A fitted model's guesses for real and hypothetical materials

When orthorhombic ordered W$_{1.5}$Mo$_{1.5}$B$_{2}$ (Amm2, #38) is calculated with ML-DFT-r2SCAN (remark: probably metallic, and in good metals electrons carry most of the heat), the minimum lattice contribution to the thermal conductivity is 1.61 W m⁻¹ K⁻¹.

When trigonal Ba$_{2}$NaLi$_{3}$S$_{4}$ (P$\bar{3}$m1, #164) is calculated with ML-DFT-r2SCAN, the volume is 22.8 A^3/atom.

We ran ML-r2SCAN+rVV10 on NbSb3O10 (P-4m2) and found that its predicted logarithmic volume derivative of the minimum direct bandgap is -7.69 eV.

When ZrCoSi (Pnma) is calculated with ML-DFT-r2SCAN, the R(633 nm) is 52.6 %.

We ran ML-r2SCAN+rVV10 on TiAl$_{3}$ (112) grown on Ba$_{3}$GeO (010) and found that its shortest film–substrate distance is 1.86 angstrom.

We ran ML-DFT-r2SCAN on rhombohedral Ti$_{2}$AuAl$_{3}$ (R$\bar{3}$m, #166) and found that its atomization energy per atom is 4.45 eV atom⁻¹.

When orthorhombic ordered K$_{0.25}$Cs$_{0.75}$I (Cmmm, #65) is calculated with ML-r2SCAN+rVV10 shifted to the HSE06 gap, the long-wavelength birefringence is 0.0011.

We ran ML-DFT-r2SCAN on orthorhombic Y$_{2}$CoIrAl$_{4}$ (Amm2, #38) and found that its atomization energy per atom is 5.01 eV atom⁻¹.

When monoclinic AuV$_{3}$O$_{9}$ (C2/c, #15) is calculated with ML-DFT-r2SCAN, the formation energy E$_{f}$ calculated with spin–orbit coupling (SOC) is -1.97 eV atom⁻¹.

We ran ML-r2SCAN+rVV10 on tetragonal Cu$_{2}$InGaTe$_{4}$ (I$\bar{4}$2m, #121) and found that its predicted volume deformation potential of the band gap a$_{V}$ is -2.99 eV.

When trigonal CaZn$_{3}$Co$_{8}$O$_{16}$ (P31m, #157) is calculated with ML-r2SCAN shifted to the HSE06 gap, the predicted absorption threshold measured from the band-gap energy is 0.191 eV.

We ran ML-DFT-r2SCAN on orthorhombic Cu$_{6}$ZnAl (Pmm2, #25) and found that its √⟨v_F²⟩ is 10.1 ×10⁵ m/s.